Machine-learning estimates, not calculations

ML-r2SCAN+rVV10 gives P$\bar{3}$m1 SnSe$_2$(0001)/I4/mmm Bi$_2$O$_2$Se(101) a work of separation of 0.35 J/m². ML-r2SCAN+rVV10 predicts that P2$_1$2$_1$2$_1$ BaSiO$_3$(001)/Pc Ag$_2$ZnSiO$_4$(010) has a work of separation of 1.13 J/m². ML-r2SCAN+rVV10 gives Fm-3m Ag(100) on P6/mmm NbB2(11-20) a work of separation of 2.44 J/m². ML-r2SCAN+rVV10 predicts that Pnma LaRhO3(001) on R-3m Ba3Nb2O8(01-12) has a work of separation of 1.36 J/m².